crystal; space group; theory; remark; result
barium terbium iridium oxide Ba4TbIr3O12; No. 12; ML-HSE; 4f levels left out; estimated band gap 0.9 eV
francium indium aluminum sulfide Fr4In3AlS8; No. 166; ML-r²SCAN; -; hole effective mass 1.5 m_e